All results below come from a machine-learned surrogate that estimates what the named method would give; none is a calculation or measurement. Some random noise has been added.

We report the surrogate r²SCAN+rVV10 work of separation for TiN(110) covered first with an amount of chlorine equivalent to 1/2 ML and then with Cr(110) (remark: this method has passed no lab check, and failed one on pairs that react) as 1.0 J/m².
The surrogate DFT (r2SCAN) relaxed work of separation (impurity left on the energetically preferred surface) for a layer of TiN(001) on a substrate of WSi2(001) with 0.40 ML of magnesium sandwiched between them (remark: not checked against measurements) is 0.62 J/m².
Using surrogate r²SCAN+rVV10, we find that the relaxed adhesion energy (work per area to split the interface, minimized over which surface keeps the impurity) for a film of Bi(0001) on baddeleyite-type ZrO2(-111) with magnesium impurities at 5.3e14 cm⁻² at the interface (remark: this method failed a lab check: a work of adhesion's change between two substrates) is 0.7 J/m².
According to surrogate hybrid DFT (HSE06), the binding energy (positive if they attract) (between neutral defects) for a pair made of a substitutional Li impurity and a C interstitial defect in Si equals 3.59 eV.
[surrogate hybrid DFT (HSE06)] The binding energy (positive if they attract) (between neutral defects) for the complex formed by C at a substitutional site and Al at a substitutional site in Ge (germanium) is 0.7 eV.
The surrogate hybrid DFT (HSE06) functional places the binding energy (positive if they attract) (between neutral defects) for a gallium-for-silicon substitution adjacent to a vanadium-for-germanium substitution in zinc-blende SiGe (atomically ordered alloy) at 1.0 eV.
Going by surrogate hybrid DFT (HSE06), the binding energy (positive if they attract) (between neutral defects) for a B–Ca defect pair (B_{Si}–Ca_{Si}) in Si should be 1.4 eV.
If you need the minimum segregation energy (interface minus semiconductor interior, at the most favourable site) for tin on the Si sublattice at the interface that SiGe(110) forms with ZrGe2 (remark: an idealized interface), surrogate DFT (r2SCAN) gives -0.1 eV.
